These calculated values have been blurred a little, so none is exact.

For reference, the approximate hybrid DFT (HSE06) metastable (3+/2+) charge transition level below the CBM for the N_O–V_O complex in monoclinic zirconium oxide is 3.44 eV.
For the metastable (2+/+) charge transition level below the CBM of C on B's site next to Si on B's site in BN (F-43m), approximate hybrid DFT (HSE06) yields about 1.77 eV.
For a system consisting of C on N's site next to Mg on Ga's site in wurtzite GaN (P63mc), the approximate hybrid DFT (HSE06) metastable (+/0) charge transition level below the CBM is about 3.2 eV.
The approximate hybrid DFT (HSE06) number for the metastable (0/−) charge transition level below the CBM of Hf on Si's site next to interstitial Li in alpha-quartz SiO2 (P3221) (remark: the host may rearrange around Hf_Si–Li_i(-1)) is about 2.03 eV.
Q: What is the approximate hybrid DFT (HSE06) metastable (0/−) charge transition level below the CBM for the V_O–V_O complex in polar orthorhombic hafnium dioxide (Pca2_1)? A: 0.6 eV.
Applied to Ba on Hf's site next to Ca on Hf's site in monoclinic HfO2 (P21/c), approximate hybrid DFT (HSE06) gives the metastable (3−/4−) charge transition level below the CBM as about 2.70 eV.
In approximate hybrid DFT (HSE06), the metastable (0/−) charge transition level below the CBM associated with La on Hf's site next to Sc on Hf's site in monoclinic HfO2 (P21/c) (remark: the host may rearrange around La_Hf–Sc_Hf(0)) is 4.2 eV.
According to approximate hybrid DFT (HSE06), the metastable (0/−) charge transition level below the CBM for the Mg_Hf–Si_Hf complex in o-hafnium dioxide (Pca2_1) (remark: the host may rearrange around Mg_Hf–Si_Hf(0)) equals about 3.8 eV.
In the approximate hybrid DFT (HSE06) description of N on O's site next to Sr on Zr's site in monoclinic ZrO2 (P21/c) (remark: N_O–Sr_Zr(0) has rearranged away from the named sites; the host may rearrange around N_O–Sr_Zr(0)), the metastable (+/0) charge transition level below the CBM is 3.6 eV.
Q: What is the approximate hybrid DFT (HSE06) metastable (+/0) charge transition level below the CBM for Hf on Si's site next to interstitial Li in α-quartz SiO2 (P3221)? A: 1.3 eV.
The value we adopt for the approximate hybrid DFT (HSE06) metastable (3+/2+) charge transition level below the CBM of the F_N–Si_Ga complex in wurtzite gallium mononitride (P6_3mc) is 0.68 eV.
The approximate hybrid DFT (HSE06) functional places the metastable (−/2−) charge transition level below the CBM for B on Al's site next to a vacancy of N in wurtzite AlN (P63mc) (remark: B_Al–v_N can rearrange into a lower defect) at about -0.02 eV.
Using approximate hybrid DFT (HSE06), we find that the metastable (4+/3+) charge transition level below the CBM for the N_O–Sn_In complex in InGaZnO4 (indium gallium zinc oxide) (P2/m, atomically ordered alloy) is 2.76 eV.
We report the approximate hybrid DFT (HSE06) metastable (+/0) charge transition level below the CBM for the F_O–F_O complex in sinoite (disilicon dinitride oxide) as about 3.99 eV.
Based on approximate hybrid DFT (HSE06), the metastable (0/−) charge transition level below the CBM for the C_O–Ti_Ga complex in monoclinic gallia is estimated at 0.88 eV.
Approximate hybrid DFT (HSE06) | the Ge_Zr–Ta_Zr complex in monoclinic zirconium oxide | metastable (0/−) charge transition level below the CBM | 1.90 eV
Density functional theory with approximate hybrid DFT (HSE06) puts the metastable (2+/+) charge transition level below the CBM for P on Te's site next to a vacancy of Cd in zinc-blende CdTe (F-43m) (remark: the host may rearrange around P_Te–v_Cd(+1); P_Te–v_Cd can rearrange into a lower defect) at 1.21 eV.
